A fitted model's guesses for possibly hypothetical materials (not calculations):

- BaV$_{2}$Te$_{2}$O$_{10}$ (space group R$\bar{3}$m, no. 166): ML-r2SCAN+U Poisson ratio 0.27
- TaNiN (space group R$\bar{3}$, no. 148): ML-DFT-r2SCAN Poisson ratio 0.33
- Zr$_{6}$TiPd (space group Cmmm, no. 65): ML-DFT-r2SCAN Poisson ratio 0.34
- La$_{3}$RhIr$_{2}$Sn$_{3}$ (space group P$\bar{6}$2m, no. 189): ML-DFT-r2SCAN Poisson ratio 0.33